Machine-learning estimates, not calculations

* cubic Tl2PtCl6(111) deposited on trigonal MgI2(0001): surrogate r2SCAN+rVV10 work per unit area to separate the interface into two free surfaces 0.22 J/m2
* GaP(110) on Cu$_3$NbSe$_4$(110): surrogate r2SCAN+rVV10 work per unit area to separate the interface into two free surfaces 0.89 J/m2
* F-43m GaAs(111)A on P-3m1 ZrSe2(0001): surrogate r2SCAN+rVV10 work per unit area to separate the interface into two free surfaces 0.53 J/m2
* BaMg$_2$Sb$_2$(0001) on K$_2$Se(111): surrogate r2SCAN+rVV10 work per unit area to separate the interface into two free surfaces 0.45 J/m2